Surrogate-model predictions

P63mc InN(10-10) on Pm-3m ScF3(100) by surrogate r²SCAN+rVV10 -> ideal work of separation 1 J m-2